Surrogate-model predictions

surrogate r2SCAN+rVV10 predicts that LaMg₃(100) (Fm3̄m) on top of KF(100) (Fm3̄m) (remark: this method failed a lab check: work of separation) has a work of separation of 0.64 J/m².
surrogate r2SCAN+rVV10 predicts that Sc₅Ge₃(101̄0) (P6₃/mcm) on top of La₂O₂S(011̄1) (P3̄m1) (remark: this method failed a lab check: work of separation) has a work of separation of 1.55 J/m².
surrogate r2SCAN+rVV10 gives Ti₂N(110) (P4₂/mnm) on top of Pb(100) (Fm3̄m) a work of separation of 2.58 J/m².
surrogate r2SCAN+rVV10 gives Co(100) (Fm3̄m) on top of MgSe(100) (Fm3̄m) (remark: this method failed a lab check: work of separation) a work of separation of 1.28 J/m².
surrogate r2SCAN+rVV10 gives ScGe₂(021) (Cmcm) on top of LiGa(111) (Fd3̄m) a work of separation of 1.36 J/m².
surrogate r2SCAN+rVV10 gives PdSe₂(001) (Pbca) on top of LaOF(001) (P4/nmm) a work of separation of 0.48 J/m².
surrogate r2SCAN+rVV10 predicts that Zr(0001) (P6₃/mmc) on top of GdScO₃(110) (Pnma) (remark: this method failed a lab check: work of separation) has a work of separation of 2.43 J/m².
surrogate r2SCAN+rVV10 predicts that P-62m Pt2Ge(10-10) on R-3m ScAlCO(01-12) (remark: this method failed a lab check: work of separation) has a work of separation of 2.21 J/m².
surrogate r2SCAN+rVV10 gives Y₂C(101̄4) (R3̄m) on top of Ag(110) (Fm3̄m) a work of separation of 1.89 J/m².
surrogate r2SCAN+rVV10 predicts that LaMg(110) (Pm3̄m) on top of Pt₂Si₃(0001) (P6₃/mmc) has a work of separation of 2.84 J/m².
surrogate r2SCAN+rVV10 predicts that WB₂(0001) (P6₃/mmc) on top of Al₂O₃(0001) (R3̄c) (remark: this method failed a lab check: work of separation) has a work of separation of 1.73 J/m².
surrogate r2SCAN+rVV10 predicts that P63/mmc Nd(0001) on R3m ZrCl2(0001) (remark: this method failed a lab check: work of separation) has a work of separation of 0.79 J/m².
surrogate r2SCAN+rVV10 predicts that MgPd(111) (Pm3̄m) on top of HfSi(001) (Pnma) has a work of separation of 2.99 J/m².
surrogate r2SCAN+rVV10 predicts that Ru(101̄0) (P6₃/mmc) on top of NiF₂(110) (P4₂/mnm) (remark: this method failed a lab check: work of separation) has a work of separation of 1.23 J/m².
surrogate r2SCAN+rVV10 gives Im-3m V(100) on P21/c ZrO2(110) (remark: this method failed a lab check: work of separation) a work of separation of 2.22 J/m².
surrogate r2SCAN+rVV10 gives I4/mcm TiSb2(112) on P-62m Pd2Si(0001) a work of separation of 2.24 J/m².
surrogate r2SCAN+rVV10 gives TaSi₂(0001) (P6₄22) on top of K₂Te(111) (Fm3̄m) (remark: this method failed a lab check: work of separation) a work of separation of 0.46 J/m².
surrogate r2SCAN+rVV10 predicts that P63/mmc Mg(10-11) on Fm-3m Co(100) has a work of separation of 2.89 J/m².
surrogate r2SCAN+rVV10 predicts that Ti₅Se₄(110) (I4/m) on top of YNi₂(110) (Fd3̄m) has a work of separation of 2.34 J/m².
surrogate r2SCAN+rVV10 gives ZrSi(010) (Cmcm) on top of MoO₃(100) (Pnma) (remark: this method failed a lab check: work of separation) a work of separation of 1.41 J/m².
surrogate r2SCAN+rVV10 gives Pt(110) (Fm3̄m) on top of Sc₂C(0001) (P3̄m1) a work of separation of 5.17 J/m².
surrogate r2SCAN+rVV10 gives P63/mmc MnSb(10-11) on P41212 TeO2(100) (remark: this method failed a lab check: work of separation) a work of separation of 1.21 J/m².
surrogate r2SCAN+rVV10 gives ScTe(101̄0) (P6₃/mmc) on top of Ga₂Te₅(100) (I4/m) (remark: this method failed a lab check: work of separation) a work of separation of 0.29 J/m².
surrogate r2SCAN+rVV10 predicts that ScPtSb(110) (F4̄3m) on top of Ca₃SiO(001) (Pnma) has a work of separation of 1.65 J/m².